# Surrogate-model predictions for known or invented materials (not simulated directly)

crystal, method, density [g/cm³]
"a-Si–Al–Y–Ti–O–N (22.4 at.% Si, 9.5 at.% Al, 3.8 at.% Y, 2.3 at.% Ti, 47.8 at.% O and 14.3 at.% N)", an ML model of a learned potential, 2.95
a-SiSbTeSe (atomic ratio Si:Sb:Te:Se = 24:6:52:18), an ML model of a learned potential, 4.33
amorphous As37Si14Te49, an ML model of a learned potential, 4.82
amorphous Si88Ti8Mg4 oxide, an ML model of a learned potential, 2.21
amorphous Al50Y26Ga24 oxide, an ML model of a learned potential, 3.92
a-GaGeSbS (atomic ratio Ga:Ge:Sb:S = 20:8:9:63), an ML model of a learned potential, 3.31
a-GeAsTeSe (atomic ratio Ge:As:Te:Se = 3:11:79:7), an ML model of a learned potential, 5.57
a-GaGeAsTe (atomic ratio Ga:Ge:As:Te = 10:29:36:25), an ML model of a learned potential, 5.07
amorphous Si35Sr33Mg32 oxynitride with 21% N, an ML model of a learned potential, 3.50
a-AsSbSe (atomic ratio As:Sb:Se = 50:4:46), an ML model of a learned potential, 4.38
a-La15.2Al13.2Ga11.6O60, an ML model of a learned potential, 4.73
a-GeSiAsTeSe (atomic ratio Ge:Si:As:Te:Se = 6:6:31:4:53), an ML model of a learned potential, 4.06
amorphous Si35As11Se34Te20, an ML model of a learned potential, 3.60
a-SiAsTeSe (atomic ratio Si:As:Te:Se = 17:9:16:58), an ML model of a learned potential, 3.90
a-GeAsSe (atomic ratio Ge:As:Se = 8:52:40), an ML model of a learned potential, 4.30
amorphous Ge33Sb5Te37S25, an ML model of a learned potential, 4.57
amorphous Si59Mg34Ta7 oxide, an ML model of a learned potential, 2.92
a-AsTeSe (atomic ratio As:Te:Se = 30:26:44), an ML model of a learned potential, 4.71
amorphous Si27Ge3Se30Te40, an ML model of a learned potential, 3.90
amorphous Si70Al22La8 oxynitride with 11% N, an ML model of a learned potential, 2.80
a-SiSbTeS (atomic ratio Si:Sb:Te:S = 8:34:49:9), an ML model of a learned potential, 5.29
a-GeTe (atomic ratio Ge:Te = 8:92), an ML model of a learned potential, 5.69
a-Si19.5Al13La3.6O63.9, an ML model of a learned potential, 2.84
amorphous Si41Mg35Y24 oxide, an ML model of a learned potential, 3.39
"a-Ga–Sr–La–O–N (28.5 at.% Ga, 8.3 at.% Sr, 7 at.% La, 45.5 at.% O and 10.7 at.% N)", an ML model of a learned potential, 4.69
a-Si26.6Sr6.4Ti2.5O64.5, an ML model of a learned potential, 2.69
a-Si19.2Y12.6Ta3.1O65.1, an ML model of a learned potential, 3.88
"a-Si–Mg–La–O–N (22.7 at.% Si, 12.2 at.% Mg, 5.7 at.% La, 46.4 at.% O and 13.1 at.% N)", an ML model of a learned potential, 3.39
a-La28.4Si5.4Al5.1O61.1, an ML model of a learned potential, 5.41
amorphous Si56Sc44 oxide, an ML model of a learned potential, 2.84
amorphous Si71Mg21La8 oxynitride with 38% N, an ML model of a learned potential, 3.13
a-AsSbTeSe (atomic ratio As:Sb:Te:Se = 19:30:26:25), an ML model of a learned potential, 5.41